Task: estimate the ML-DFT-r2SCAN result for tetragonal Be2SnGeAs4 [I4122].
Answer: zero point energy 44.7 meV/atom

Task: estimate the ML-DFT-r2SCAN result for YAgOTe [P4/nmm].
Answer: zero point energy 34.1 meV/atom

Task: estimate the ML-r2SCAN+rVV10 result for monoclinic CeThZrS6 (cerium thorium zirconium sulfide) [C2/m].
Answer: zero point energy 35.2 meV/atom

Task: estimate the ML-r2SCAN+U result for triclinic CuFeSn2Se6 (copper iron tin selenide) [P1].
Answer: zero point energy 26.0 meV/atom